Estimated by a model fitted to DFT

{"formula": "alpha-quartz SiO2", "case": "Li_Si-Zr_Si pair", "xc": "ML-HSE06", "E_B (neutral) [eV]": 1.69}
{"formula": "polar orthorhombic HfO2", "case": "first-neighbour pair formed by an interstitial Cu atom and C occupying one O site", "xc": "ML-estimated HSE06", "binding energy (positive if they attract) (C_O(+6) + Cu_i(+1) → C_O–Cu_i(+7)) [eV]": -0.57}
{"formula": "2H-AlN", "case": "substitutional gallium on the aluminum sublattice paired with an extra, interstitial hydrogen atom", "xc": "surrogate HSE06", "complex binding energy with E_F at mid-gap [eV]": 0.16}
{"formula": "silicon", "case": "B_Si substitution next to an O atom occupying a Si site", "xc": "estimated HSE06", "binding energy for E_F pinned at the conduction band's bottom [eV]": 0.32}
{"formula": "monoclinic ZrO2", "case": "Mg_Zr-Y_Zr complex", "xc": "ML-predicted HSE06", "fixed-charge binding energy (q = +1) [eV]": 0.9}
{"formula": "α-Al2O3", "sg": "R-3c", "case": "one Li atom in place of a host Al atom with a single K interstitial as its nearest neighbour", "xc": "surrogate HSE06", "fixed-charge binding energy for Li_Al(-1) + K_i(+1) → Li_Al–K_i(0) [eV]": 1.2}
{"formula": "4H-SiC", "sg": "P63mc", "case": "nearest-neighbor pair of Ca replacing a Si atom and a B_C substitution", "xc": "estimated HSE06", "binding energy (Fermi level at mid-gap) [eV]": 0.3}
{"formula": "SiGe, ordered as zinc blende (the real alloy is random)", "case": "aluminum replacing a germanium atom next to nitrogen on the germanium site", "xc": "ML-predicted HSE06", "binding energy associated with Al_Ge(-1) + N_Ge(+1) → Al_Ge–N_Ge(0) [eV]": 0.61}
{"formula": "cubic diamond (C)", "case": "nearest-neighbor pair of magnesium substituting for carbon and a silver atom occupying a carbon site", "xc": "ML-HSE06", "binding energy (positive if they attract) (Ag_C(0) + Mg_C(0) → Ag_C–Mg_C(0)) [eV]": 7.91}
{"formula": "HfZrO4", "sg": "Pc", "case": "Be interstitial paired with Ta occupying one Zr site at nearest-neighbour distance, an ordered alloy", "xc": "ML-estimated HSE06", "complex binding energy, Ta_Zr(-1) + Be_i(0) → Ta_Zr–Be_i(-1) [eV]": 0.72}
{"formula": "β-Si3N4", "sg": "P63/m", "case": "B in place of one Si atom next to Ta in place of one Si atom", "xc": "surrogate HSE06", "pair binding energy (B_Si(-1) + Ta_Si(+1) → B_Si–Ta_Si(0)) [eV]": 0.9}
{"formula": "A-La2O3", "case": "As on the O sublattice in the first coordination shell of a vacant La site", "xc": "estimated HSE06", "energy lowering upon pairing, As_O(-1) + v_La(-3) → As_O–v_La(-4) [eV]": 0.36}
{"formula": "diamond-cubic Ge", "sg": "Fd-3m", "case": "complex of tellurium at a germanium site and a nitrogen atom at an interstitial site", "xc": "surrogate HSE06", "stabilization energy of the pair in Te_Ge(+2) + N_i(-1) → Te_Ge–N_i(+1) [eV]": 1.09}
{"formula": "InGaZnO4", "sg": "P2/m", "case": "nearest-neighbor pair of a fluorine interstitial and a Si_Zn substitution, an ordered alloy", "xc": "ML-estimated HSE06", "pair binding energy for a Fermi level at the conduction band's bottom [eV]": 0.84}